Machine-learning estimates, not calculations

With surrogate r²SCAN+rVV10, we obtain for VH2 (111) deposited on LaRu2 (110) a work of separation of 2.93 J/m².
Calculations on I4/mmm TaNi2(001) on P-3m1 BaMg2Bi2(10-11) with surrogate r²SCAN+rVV10 (remark: this method failed a lab check: work of separation) yield a work of separation of 1.78 J/m².
With surrogate r²SCAN+rVV10, we obtain for Pm-3m NbIr3(110) on Fd-3m LaRh2(110) a work of separation of 4.99 J/m².
Calculations on Co2Si (100) deposited on Ca (100) with surrogate r²SCAN+rVV10 yield a work of separation of 2.66 J/m².